crystal & space group & theory & largest principal plasma frequency [eV] \\
\hline
tetragonal Ir2CaSr2 & P4/mbm & ML-DFT (r2SCAN) & 2.27 \\
LaTiAg2Cu & Pm & ML-DFT (r2SCAN) & 2.80 \\
tetragonal Si2Pt2Rh & P4/mmm & ML-DFT (r2SCAN) & 5.42 \\
rhombohedral AgMn4Ti5 & R3 & ML-DFT (r2SCAN) & 3.25 \\
hexagonal Ru2SnCu2Ca4 & P-6m2 & ML-DFT (r2SCAN) & 4.31 \\
monoclinic ZnGaPd6Sr2 & C2/m & ML-DFT (r2SCAN) & 4.01 \\
orthorhombic Ga5Pt3Sr2 & Ibam & ML-DFT (r2SCAN) & 3.52 \\
hexagonal Zr4MnCuSiSn3 & P-6m2 & ML-DFT (r2SCAN) & 2.48 \\